Estimates from a network trained on simulations for possibly hypothetical materials (not first-principles results).

## C<sub>24</sub>H<sub>37</sub>AuI<sub>4</sub>O<sub>10</sub> [P-1]
ML-HSE06 results
predicted VBM–CBM gap: 2.1 eV